{"formula": "monoclinic Cu2SiTi2O8", "sg": "Cm", "xc": "ML-r²SCAN+U, with HSE06's ε∞", "static relative permittivity": 18}
{"formula": "monoclinic CoBe15O16", "sg": "Cm", "xc": "ML-r²SCAN0", "static relative permittivity": 7}
{"formula": "triclinic Hf2Hg2O7", "sg": "P1", "xc": "ML-r²SCAN and HSE06", "static relative permittivity": 22}
{"formula": "orthorhombic Ca3TeSe2", "sg": "Pmmn", "xc": "ML-r²SCAN and r²SCAN+rVV10", "static relative permittivity": 12}
{"formula": "cubic Ga2MgO4", "sg": "Fd-3m", "xc": "ML-DFT-r2SCAN", "static relative permittivity": 10}
{"formula": "monoclinic VNaO3", "sg": "C2/c", "xc": "ML-DFT-r2SCAN", "static relative permittivity": 7}
{"formula": "triclinic Mn2SrSi2PS12", "sg": "P-1", "xc": "ML-DFT-r2SCAN", "static relative permittivity": 13}
{"formula": "monoclinic TeSi2O6", "sg": "C2/c", "xc": "ML-r²SCAN+U and HSE06", "static relative permittivity": 9}
{"formula": "monoclinic RbH2AsO4·H2O", "sg": "P2_1/m", "xc": "ML-r²SCAN and r²SCAN+rVV10", "static relative permittivity": 5.5}
{"formula": "monoclinic Hg4Ag2Ba3F24", "sg": "Cm", "xc": "ML-DFT-r2SCAN", "static relative permittivity": 10}
{"formula": "CaSr2Sb2", "sg": "P-3m1", "xc": "ML-r²SCAN and r²SCAN+rVV10", "static relative permittivity": 16}
{"formula": "triclinic C10H12S4", "sg": "P1", "xc": "ML-r²SCAN and r²SCAN+rVV10", "static relative permittivity": 3.8}
{"formula": "monoclinic LiSi8As3", "sg": "P2_1/m", "xc": "ML-DFT-r2SCAN", "static relative permittivity": 13}
{"formula": "rhombohedral TiMg3O6", "sg": "R-3", "xc": "ML-r²SCAN, with HSE06's ε∞", "static relative permittivity": 15}
{"formula": "orthorhombic CuLuSrSe3", "sg": "Cmcm", "xc": "ML-DFT-r2SCAN", "static relative permittivity": 15}
{"formula": "rhombohedral HfNa2Te3", "sg": "R-3", "xc": "ML-r²SCAN and r²SCAN+rVV10", "static relative permittivity": 20}
{"formula": "Mg3Ni3PtO8", "sg": "R-3m", "xc": "ML-r²SCAN+U and HSE06", "static relative permittivity": 9}
{"formula": "Ba2CaMgAl2F14", "sg": "C2/c", "xc": "ML-r²SCAN and r²SCAN+rVV10", "static relative permittivity": 8}
{"formula": "orthorhombic LiRb2PS4", "sg": "Fddd", "xc": "ML-r²SCAN and r²SCAN+rVV10", "static relative permittivity": 6.3}
{"formula": "tetragonal MgLa2O4", "sg": "I4/mmm", "xc": "ML-r²SCAN+U and HSE06", "static relative permittivity": 42}
{"formula": "trigonal Cu5Rb4K3Te4Se4", "sg": "P-3m1", "xc": "ML-HSEsol", "static relative permittivity": 8}
{"formula": "Sr4Pa6O19", "sg": "I23", "xc": "ML-DFT-r2SCAN", "static relative permittivity": 23}
{"formula": "orthorhombic In2Tl2SeS3", "sg": "Fmm2", "xc": "ML-r²SCAN and r²SCAN+rVV10", "static relative permittivity": 28}
{"formula": "triclinic Zn4Mg2Am3Sb5O23", "sg": "P-1", "xc": "ML-DFT-r2SCAN", "static relative permittivity": 14}
{"formula": "orthorhombic Ca7TaAsWO7", "sg": "Pnma", "xc": "ML-r²SCAN and r²SCAN+rVV10", "static relative permittivity": 17}
{"formula": "orthorhombic Ba3GeO", "sg": "Pbcm", "xc": "ML-r²SCAN+U and HSE06", "static relative permittivity": 34}
{"formula": "monoclinic VGaSi22O48", "sg": "C2/c", "xc": "ML-DFT-r2SCAN", "static relative permittivity": 5.2}
{"formula": "orthorhombic AgBaPO4", "sg": "Pnma", "xc": "ML-DFT-r2SCAN", "static relative permittivity": 11}
{"formula": "triclinic MoYLa3S3O6", "sg": "P-1", "xc": "ML-r²SCANh", "static relative permittivity": 22}
{"formula": "orthorhombic NiTa2MgO7", "sg": "Pmmn", "xc": "ML-DFT-r2SCAN", "static relative permittivity": 25}
{"formula": "FrTlRe2O8", "sg": "P1", "xc": "ML-DFT-r2SCAN", "static relative permittivity": 7}
{"formula": "orthorhombic MgCa2PN3", "sg": "Cmcm", "xc": "ML-DFT-r2SCAN", "static relative permittivity": 16}